Approximate values from a learned model for known or invented materials (not simulated directly):

Ac₃S₂Te (#164) / ML-r2SCAN+rVV10 / plasma frequency 3.96 eV
Mn₆N₂NiSn (#123) / ML-r2SCAN / plasma frequency 2.85 eV
Au₄Ca₃NaSn₅ (#65) / ML-r2SCAN / plasma frequency 4.00 eV
Ga₄LaPt₃ (#123) / ML-r2SCAN / plasma frequency 5.66 eV
B₃NbSc (#63) / ML-r2SCAN / plasma frequency 4.39 eV
Ca2Mn4Al3Co2Ni2 (C2/c) / ML-r2SCAN / plasma frequency 1.95 eV
B₉Co₁₄Fe₂Mo₉Ni₇ (#189) / ML-r2SCAN / plasma frequency 1.89 eV
AlSiMoAu (Fdd2) / ML-r2SCAN+rVV10 / plasma frequency 2.21 eV